Compound & Theory & Interfacial energy σ [J m-2] \\
\hline
TiNi on AlGaSb2(001) & ML-DFT (r2SCAN) & 0.48 \\
NbRh$_3$/AlGaAs$_2$(110) & ML-DFT (r2SCAN) & 0.59 \\
ErH2/InGaAs2(110) contact & ML-DFT (r2SCAN) & 0.04 \\
ScPd$_2$Ga/AlGaAs$_2$(110) & ML-DFT (r2SCAN) & 0.55 \\
YGa/AlGaAs$_2$(110) & ML-DFT (r2SCAN) & -0.49 \\
TiH2 on Ga2AsSb(001) & ML-DFT (r2SCAN) & 0.98 \\
WRh$_3$/c-BN(001) & ML-DFT (r2SCAN) & 4.52 \\
CoSi/c-BN(001) & ML-DFT (r2SCAN) & 4.41 \\
Cu$_3$Se$_2$/BeTe(110) & ML-DFT (r2SCAN) & 0.36 \\
RuB$_2$/AlN(000$\bar{1}$) & ML-DFT (r2SCAN) & 2.29 \\
Ta$_3$Sn/CdSe(0001) & ML-DFT (r2SCAN) & 0.51 \\
Zr$_2$Rh/α-Ga$_2$O$_3$(0001) & ML-DFT (r2SCAN) & -4.67 \\
YIr/BAs(110) & ML-DFT (r2SCAN) & -0.05 \\
Mo$_3$Si/4H-SiC(0001) & ML-DFT (r2SCAN) & 2.24 \\
YS/O-terminated diamond(001) & ML-DFT (r2SCAN) & -5.15 \\
TaPd$_2$/Si(001) & ML-DFT (r2SCAN) & 0.00 \\
La3Sn7 on Si(111) & ML-DFT (r2SCAN) & 0.34 \\
CoIn3 on Si(111), with segregated As & ML-DFT (r2SCAN) & 0.43 \\
Hf2Ga on ZnS(001) & ML-DFT (r2SCAN) & -0.19 \\
LaRh$_3$/CdS(10$\bar{1}$0) & ML-DFT (r2SCAN) & -0.77 \\
RuB2 on 3C-SiC(001) & ML-DFT (r2SCAN) & 2.05 \\
VIr/AlN(10$\bar{1}$0) & ML-DFT (r2SCAN) & 2.55 \\
V$_3$Pd/SiGe(001) & ML-DFT (r2SCAN) & 0.32 \\
GdSi on Ge(111) & ML-DFT (r2SCAN) & -0.09 \\